Rough figures, taken from calculations and perturbed at random

crystal, case, method, remark, result
monoclinic HfO2, nearest-neighbor pair of a Zr atom occupying a Hf site and substitutional Sr on the Hf sublattice, approximate HSE06, the host may rearrange around Sr_Hf–Zr_Hf(+2); the host may rearrange around Sr_Hf–Zr_Hf(+1), "+2/+1 level, VBM-referenced 0.43 eV"
c-BN, C-on-B substitution adjacent to the H interstitial, approximate HSE06, -, thermodynamic charge transition level (0/-2) from the valence band 5.18 eV